{"compound": "monoclinic FeY2B6", "space_group": "P2", "method": "ML-DFT (r2SCAN)", "imaginary part of the interband dielectric function at 1 eV": 21}
{"compound": "orthorhombic Te12YAg6", "space_group": "Cmcm", "method": "ML-DFT (r2SCAN)", "imaginary part of the interband dielectric function at 1 eV": 21}
{"compound": "Nb4NiZn", "space_group": "P4/mcc", "method": "ML-DFT (r2SCAN)", "imaginary part of the interband dielectric function at 1 eV": 52}
{"compound": "tetragonal Ni3Co21Cr9Sc2Ca", "space_group": "P4/mmm", "method": "ML-DFT (r2SCAN)", "imaginary part of the interband dielectric function at 1 eV": 46}
{"compound": "orthorhombic Cu10PtSr", "space_group": "Pmmm", "method": "ML-DFT (r2SCAN)", "imaginary part of the interband dielectric function at 1 eV": 32}
{"compound": "BaPt2Ge2", "space_group": "Cmcm", "method": "ML-DFT (r2SCAN)", "imaginary part of the interband dielectric function at 1 eV": 14}
{"compound": "CuInZrTe4", "space_group": "Cm", "method": "ML-r2SCAN+rVV10", "imaginary part of the interband dielectric function at 1 eV": 10}
{"compound": "Pd5Pt6Sb", "space_group": "Immm", "method": "ML-DFT (r2SCAN)", "imaginary part of the interband dielectric function at 1 eV": 55}
{"compound": "tetragonal ordered Ta0.5Nb0.5W", "space_group": "P4/mmm", "method": "ML-DFT (r2SCAN)", "imaginary part of the interband dielectric function at 1 eV": 21}
{"compound": "cubic Au2Sn9Zn4Sr6", "space_group": "Im-3m", "method": "ML-DFT (r2SCAN)", "imaginary part of the interband dielectric function at 1 eV": 32}
{"compound": "orthorhombic Pd5MgYSi2", "space_group": "Pma2", "method": "ML-DFT (r2SCAN)", "imaginary part of the interband dielectric function at 1 eV": 40}
{"compound": "tetragonal Ir3C5", "space_group": "P4/mmm", "method": "ML-DFT (r2SCAN)", "imaginary part of the interband dielectric function at 1 eV": 16}
{"compound": "orthorhombic Sn12TeAs4Se6S", "space_group": "Imm2", "method": "ML-r2SCAN+rVV10", "imaginary part of the interband dielectric function at 1 eV": 14}
{"compound": "monoclinic ordered Al0.5In0.5Co3", "space_group": "Cm", "method": "ML-DFT (r2SCAN)", "imaginary part of the interband dielectric function at 1 eV": 32}
{"compound": "Sc2AuAl", "space_group": "Amm2", "method": "ML-DFT (r2SCAN)", "imaginary part of the interband dielectric function at 1 eV": 35}
{"compound": "ZrZn2AgPdAu", "space_group": "Cmcm", "method": "ML-DFT (r2SCAN)", "imaginary part of the interband dielectric function at 1 eV": 33}